# Neural-network predictions for materials that may not exist

Zirconium incorporated on the yttrium sublattice (ZrY) in tetragonal ZnYAsO (P4/nmm) was studied in ML-HSE06 hybrid DFT (remark: further charges may be stable), where its E(+/0) - E_VBM equals 1.3 eV.
Chlorine incorporated on the oxygen sublattice (ClO) in tetragonal potassium tetraoxotechnetate(VII) (I4_1/a) was studied in ML-r2SCAN with HSE06 band edges (remark: further charges may be stable), where its E(+/0) - E_VBM equals 2.8 eV.
A native nickel interstitial (Ni_i) in rhombohedral PtNiO3 (R-3) was studied in ML-DD-RSH-CAM (remark: further charges may be stable), where its E(+/0) - E_VBM equals 2.8 eV.
A native gold interstitial (Au_i) in cubic Au3Sr3Sb4 (I-43d) was studied in ML-DD-RSH-CAM (remark: further charges may be stable), where its E(+/0) - E_VBM equals 0.7 eV.